Estimated by a model fitted to DFT

Q: What does ML-predicted r²SCAN+rVV10 give for hexagonal Ti₂GaC (0001) deposited on orthorhombic LaAsTe (001) (remark: this method failed a lab check: work of separation)?
A: The W_sep is 2.81 J/m^2.